compound  symmetry  case  theory  result
monoclinic Y2ZrO5(010) surface  P2_1/c  from the bulk band edges  ML-HSE06  E_vac − E_VBM 7.42 eV
Cu2InAl  Fm-3m  neutral In vacancy, In-rich  ML-r2SCAN  E_f -0.32 eV